# Estimates from a network trained on simulations for known or invented materials

| formula | method | remark | gravimetric density [g/cm^3] |
|---|---|---|---|
| Fe0.55Ta0.26W0.19 metallic glass | ML-r2SCAN | a learned potential made the glass | 13.3 |